Li2Zr7S9 [Pmmm], S and Li on each other's sites, charge: 0 by ML-r2SCAN => E_f (close antisite pair) 3.5 eV
LaPdSi3 [I4mm], Pd and Si on each other's sites, charge: 0 by ML-r2SCAN => E_f (close antisite pair) 0.4 eV
Zr₅Pd₄Mg [P4/mmm], magnesium–palladium anti-site defect pair, charge: 0 by ML-r2SCAN => E_f (close antisite pair) 0.4 eV
SrCu₂Sb₂ [P4/nmm], copper–antimony anti-site defect pair, charge: 0 by ML-r2SCAN => E_f (close antisite pair) 1.7 eV
Rh₃Zn [Pm3̄m], rhodium–zinc anti-site defect pair, charge: 0 by ML-r2SCAN => E_f (close antisite pair) 0.3 eV
Ag₃Al [Pm3̄m], aluminum–silver anti-site defect pair, charge: 0 by ML-r2SCAN => E_f (close antisite pair) 0.2 eV
NiNb3S6 [P6322], Ni and Nb on each other's sites, charge: 0 by ML-r2SCAN => E_f (close antisite pair) 2.2 eV
ordered TiGe₀.₁₂₅Si₀.₈₇₅ [P1̄], germanium–silicon anti-site defect pair, charge: 0 by ML-r2SCAN => E_f (close antisite pair) 0.0 eV